Predictions of a model fitted to DFT for real and hypothetical materials (not calculations):

## amorphous SiO2/HfO2 with an oxide layer of 50% Mg and 50% Sm
ML-r²SCAN results
remark: a learned potential made the glass; this method failed a lab check; the HfO2 is largely crystalline
change in threshold voltage: -0.43 V

## lead monoxide (PbO) (No. 129), carbon substitutional on oxygen (CO), at the allowed chemical potentials that minimize its formation energy
ML-r²SCAN+rVV10 with HSE06 band edges results
remark: further charges may be stable
formation energy for EF in the middle of the band gap: 4.7 eV

## silicon(100) with a TiPdGe overlayer, with segregated Zr
ML-r²SCAN with HSE06 band edges results
remark: this method failed a lab check
n-type SBH: 0.3 eV

## ULi3N3 (No. 107)
ML-r²SCAN results
estimated bandgap energy: 1.3 eV

## HfZrAgS4 (No. 74)
ML-r²SCAN results
ħω_p: 2.8 eV

## GaHfScGe3 (No. 38), (1 1 1)-oriented surface
ML-r²SCAN results
E_surf: 1.2 J/m²

## amorphous Al38H62 at 2.262 g/cm³
ML-r²SCAN+rVV10 results
remark: a learned potential made the glass
energy of formation: -0.1 eV/atom

## Ag2ZnGeSe4 (No. 23)
ML-r²SCANh results
static dielectric constant κ: 11

## Ga23GdB8N32 (No. 1)
ML-HSE results
ε∞: 5.0

## Zn7Ba16GeO32 (No. 2)
ML-r²SCAN+U results
heat of formation: -2.2 eV/atom

## PbZr0.5Hf0.5O3/Ba0.5Pb0.5HfO3 on LaScO3(001)
an ML model of a dielectric-dependent hybrid with spin–orbit coupling results
remark: this method failed a lab check
valence band offset Ev(PbZr0.5Hf0.5O3) − Ev(Ba0.5Pb0.5HfO3): 0.3 eV

## β-(AlxGa1−x)2O3 (x = 0.375)/β-(AlxGa1−x)2O3 (x = 0.75) heterojunction, strained to β-Al0.5Ga1.5O3 (−201)
an ML model of a dielectric-dependent hybrid with spin–orbit coupling results
remark: this method failed a lab check
valence band offset Ev(β-Al0.75Ga1.25O3) − Ev(β-Al1.5Ga0.5O3): 0.3 eV